Pd2Ge contact on Ge (001) by ML-r2SCAN => interface energy per unit area 0.9 J/m²
Cd contact on InAlP2 (001) by ML-r2SCAN => interface energy per unit area 0.5 J/m²
Hf2Si contact on ZnTe (110) by ML-r2SCAN => interface energy per unit area 1.0 J/m²
Mo3Si contact on CdS (0001) by ML-r2SCAN => interface energy per unit area 1.1 J/m²